- Hf-ended SrHfO3(010) (orthorhombic perovskite type)/Bi(0001) interface: ML-r2SCAN+rVV10 (remark: this method failed a lab check) work of separation W_sep 0.45 J/m²